| Formula | Symmetry | Method | Remark | Result |
|---|---|---|---|---|
| (221)-oriented orthorhombic Ba2Ga3Co11BIr2 surface | Cmmm, orthorhombic | ML-r²SCAN | - | work function 3.50 eV |
| monoclinic Ga2Na3Ge3As3 | P2_1/c, monoclinic | ML-HSE06 | - | electronic dielectric constant 10.7 |
| melt-quenched amorphous InGaZnOx (In:Ga:Zn = 80:17:3) | - | ML-r2SCAN+rVV10 | a learned potential made the glass | mass density 6.63 g/cm³ |
| melt-quenched amorphous Se0.42Sb0.28Ge0.21Si0.09 | - | ML-r2SCAN+D3 | a learned potential made the glass | formation energy per atom -0.12 eV atom⁻¹ |